According to ML-DFT (r2SCAN), amorphous Fe$_{66}$Ga$_7$P$_{20}$Zr$_7$ alloy (remark: a learned potential made the glass) has a density (d) of 7.05 g/cc.